Approximate values: calculated results with some random noise added.

If approximate r2SCAN+rVV10 with HSE06 band edges is used for BaS(100) grown on RuSi(100), the resulting CBO (BaS relative to RuSi) is about 1.0 eV.
For interstitial O next to interstitial O in InGaZnO4 (P2/m, an ordered alloy), the approximate HSE06 hybrid DFT (0/2+) thermodynamic transition level above the valence band edge is 0.4 eV.
If approximate r2SCAN+rVV10 with HSE06 band edges is used for the 2D heterostructure GeS/MoS2 (remark: this method failed a lab check: barrier for holes), the resulting VBO (MoS2 relative to GeS) is about -1.02 eV.
In the approximate r2SCAN (VASP, relaxed, spin orbit: False) description of Sn for Si in the film (site 4, with 4 Ti and 2 Si as neighbours) at a contact of amorphous Ti0.50Si0.50 on Si, sample 19, the energy of segregation from the bulk is 0.24 eV.
Approximate HSE06 hybrid DFT | S substituting for Ge or Si at the interface between Si0.5Ge0.5 and the Ge(001) substrate (1.55×10¹⁴ cm⁻²) (remark: the alloy is an ordered stand-in) | dopant segregation energy (interface minus Ge bulk) | -0.2 eV
The work of separation W_sep obtained with approximate r2SCAN+rVV10 for an Ag2SeO4(111)/CaIn2P2(0001) junction is 1.35 J m-2.
Approximate r2SCAN meta-GGA | C_i diffusion in CdTe (F-43m, zinc-blende, charge state 0, unpaired electrons: 2) (remark: If the spin changes on the way, to 0 unpaired electrons, the barrier in r2SCAN could be as low as 0.78 eV; If the spin changes on the way, to 0 unpaired electrons, the barrier in HSE06 could be as low as 0.80 eV) | migration barrier for 3D percolation | about 1.23 eV
As for the vacancy–H complex (V_Sb–H_i) in zincblende GaSb (F-43m) (remark: v_Sb–H_i can rearrange into a lower defect; v_Sb can rearrange into a lower defect), the binding energy of the complex (EF at midgap, positive means attraction) with approximate HSE06 hybrid DFT comes out at 1.53 eV.
Property: change in electron barrier height (ΔΦB,n); system: C for Ge in plane 1 (site 3, with 1 Ti, 2 Ge and 1 Si as neighbours) at a contact of amorphous Ti0.33(Si,Ge)0.67 on Si0.5Ge0.5, sample 2; approximate r2SCAN (VASP, relaxed) value: about 0.10 eV.
Question: For aluminum substituted for gallium at the interface of InAs grown on GaSb(001) (1.33×10¹⁴ cm⁻²), what is the impurity segregation energy (interface minus bulk GaSb) in approximate HSE06 hybrid DFT? Answer: 0.0 eV.
Next is the Se–vacancy pair moving on the Si sublattice in SiC (F-43m, 3C, charge state 0, unpaired electrons: 2) (remark: In r2SCAN the search met a form with two or more host atoms on other elements' sites, 1.6 eV under the path's top), where approximate r2SCAN meta-GGA puts the highest saddle-point energy for solute jumps at 0.79 eV.
The approximate r2SCAN (VASP, relaxed) energy of segregation from the bulk for P for Si in plane 3 (site 1, with 4 Si as neighbours) at a contact of amorphous Ti0.33Si0.67 on Si, sample 3 is -0.28 eV.
The value we adopt for the approximate HSE06+SOC CBO (ZnTe relative to Hg0.5625Mg0.4375Se) of the HgMgSe (56.25% Hg)/ZnTe heterojunction (substrate: ZnTe(001)) is 1.46 eV.
For Im-3m Nb(100) on R-3 CaPtF6(11-20) (remark: this method failed a lab check: work of separation), approximate r2SCAN+rVV10 gives the work of separation W_sep as 5.2 J m-2.
